Be1 Co1 Zr1 (20-21) [P-62m, no. 189] | ML-r²SCAN | work function 3.91 eV
Al1 B1 W4 [R3m, no. 160] | ML-r²SCAN | mean linear thermal expansion at 300 K 5.4 ppm/K
amorphous Si53Y47 | ML-r2SCAN+rVV10 (remark: a learned potential made the glass) | density 4.26 g/cm³
1L SnS on a VS₂ electrode | ML-r2SCAN+rVV10 with HSE06 band edges (remark: this method failed a lab check) | electron barrier 1.83 eV
junction between In₀.₂₅Ga₀.₇₅N and Al₀.₃₇₅Ga₀.₆₂₅N, coherently strained to (0001)-oriented AlN | ML-HSE06+SOC (remark: this method failed a lab check) | electron barrier from the first layer into the second 1.18 eV
body-centered cubic Mo(110)/delafossite PtCoO₂(0001), coincidence cell 3 | ML-r2SCAN+rVV10 (remark: this method failed a lab check) | work of separation 6.80 J/m²
C₂₀H₃₂CoN₁₀O₈ [P-1, no. 2] | ML-r2SCAN+rVV10 | mean electron effective mass 22.2 electron masses
Ba3 Ca2 Ga1 [P-6m2, no. 187] | ML-r²SCAN | formation energy -0.13 eV per atom